These calculated values have been blurred a little, so none is exact.

When phosphorus occupying Ge or Si lattice sites at the interface of Si0.5Ge0.5 on (110)-oriented silicon (0.6×10¹⁴ atoms/cm²) (remark: the alloy is an ordered stand-in) is treated with approximate r2SCAN, the segregation energy (from the interior of Si0.5Ge0.5) is 0.0 eV.
Question: For Si0.5Ge0.5 on Ge(001) with a substitutional Te impurity (Ge or Si site) at the interface (0.78×10¹⁴ atoms/cm²) (remark: the alloy is an ordered stand-in), what is the segregation energy (from the interior of Ge) in approximate r2SCAN? Answer: about -0.2 eV.
The segregation energy (from the interior of Si0.75Ge0.25) for Sn in place of Ge or Si at the interface of Si0.75Ge0.25 on Si(110) (1.19×10¹⁴ per cm²) (remark: the alloy is an ordered stand-in), according to approximate r2SCAN, is about 0.01 eV.
At the approximate r2SCAN level, the segregation energy (from the interior of AlAs) for substitutional Sn on the Al or Ga site at the AlAs/GaAs(001) heterointerface (1.56×10¹⁴ atoms/cm²) is about 0.02 eV.
We report the approximate r2SCAN segregation energy (from the interior of Ge) for substitutional Se on Ge or Si sites at the Ge/Si0.25Ge0.75(001) interface (1.59×10¹⁴ atoms/cm²) (remark: the alloy is an ordered stand-in) as -0.09 eV.
For the segregation energy (from the interior of Si0.5Ge0.5) of interstitial bromine at the interface of Si0.5Ge0.5 grown on (001)-oriented germanium (1.55×10¹⁴ atoms/cm²) (remark: the alloy is an ordered stand-in), approximate r2SCAN yields -0.07 eV.
Using approximate r2SCAN, we find that the segregation energy (from the interior of Ge) for interstitial copper at the interface of germanium grown on (001)-oriented silicon (1.69×10¹⁴ atoms/cm²) (remark: another sort of site lies lower) is -0.55 eV.
We report the approximate HSE06 segregation energy (from the interior of Si) for interstitial sodium at the interface of GaP grown on (001)-oriented silicon (1.69×10¹⁴ atoms/cm²) as -0.03 eV.
The approximate HSE06 number for the segregation energy (from the interior of Si) of interstitial chlorine at the interface of Si0.5Ge0.5 grown on (111)-oriented silicon (1.95×10¹⁴ atoms/cm²) (remark: the alloy is an ordered stand-in) is -0.3 eV.
According to approximate r2SCAN, the segregation energy (from the interior of In0.5Ga0.5As) for Sb incorporated on the As sublattice at the In0.5Al0.5As-on-In0.5Ga0.5As(001) interface (0.72×10¹⁴ atoms/cm²) equals about 0.0 eV.
Approximate r2SCAN segregation energy (from the interior of GaAs) for Bi in place of As at the interface of AlAs on GaAs(001) (0.78×10¹⁴ per cm²): about -0.01 eV.
The value we adopt for the approximate r2SCAN segregation energy (from the interior of In0.5Al0.5P) of Mn in place of Al, Ga or In at the interface of In0.5Al0.5P on In0.5Ga0.5P(001) (1.55×10¹⁴ per cm²) is -0.10 eV.
Evaluating the segregation energy (from the interior of GaN) for substitutional Ge on the Al or Ga site at the Al0.25Ga0.75N/GaN(0001) heterointerface (2.85×10¹⁴ atoms/cm²) with approximate r2SCAN gives about 0.07 eV.
The approximate HSE06 value of the segregation energy (from the interior of Si0.5Ge0.5) for magnesium occupying Ge or Si lattice sites at the interface of Si0.5Ge0.5 on (110)-oriented silicon (1.19×10¹⁴ atoms/cm²) (remark: another sort of site lies lower; the alloy is an ordered stand-in) is 0.0 eV.
